ML-r2SCAN+rVV10 with HSE06 band edges gives CoAl(110)/orthorhombic BaTiO$_3$(100) (remark: this method failed a lab check) an electron Schottky barrier of 0.34 eV. ML-r2SCAN+rVV10 with HSE06 band edges gives TbZn(110)/Sb$_2$Se$_3$(100) (remark: this method failed a lab check; 4f levels left out) an electron Schottky barrier of 0.37 eV. ML-r2SCAN+rVV10 with HSE06 band edges predicts that YSe(100)/ZnCl$_2$(010) (remark: this method failed a lab check) has an electron Schottky barrier of 0.84 eV. ML-r2SCAN+rVV10 with HSE06 band edges predicts that PdSi(011)/WO$_3$(001) (remark: this method failed a lab check) has an electron Schottky barrier of -0.78 eV. ML-r2SCAN+rVV10 with HSE06 band edges predicts that Ta$_2$N(10-10)/Si$_3$Ge(210) [diamond structure (310)] (remark: this method failed a lab check) has an electron Schottky barrier of 0.50 eV. ML-r2SCAN+rVV10 with HSE06 band edges gives Be(10-10)/Ag$_3$AsS$_4$(010) (remark: this method failed a lab check) an electron Schottky barrier of 0.64 eV. ML-r2SCAN+rVV10 with HSE06 band edges predicts that Ti$_5$Si$_3$(10-10)/Te(10-10) (remark: this method failed a lab check) has an electron Schottky barrier of 0.37 eV. ML-r2SCAN+rVV10 with HSE06 band edges predicts that ScS(100)/TiO$_2$(110) [P4$_2$/mnm] (remark: this method failed a lab check) has an electron Schottky barrier of 0.39 eV. ML-r2SCAN+rVV10 with HSE06 band edges predicts that TbHg(100)/LaCuOSe(102) (remark: this method failed a lab check; 4f levels left out) has an electron Schottky barrier of 0.81 eV. ML-r2SCAN+rVV10 with HSE06 band edges predicts that Cu(110)/YOF(0001) (remark: this method failed a lab check) has an electron Schottky barrier of 2.70 eV. ML-r2SCAN+rVV10 with HSE06 band edges gives NdPt$_2$(111)/BaO(100) (remark: this method failed a lab check; 4f levels left out) an electron Schottky barrier of 0.13 eV. ML-r2SCAN+rVV10 with HSE06 band edges gives Fm-3m HoTe(100) on Pmc21 AlGaN2(110) [wurtzite (10-10)] (remark: this method failed a lab check; 4f levels left out) an electron Schottky barrier of 1.47 eV.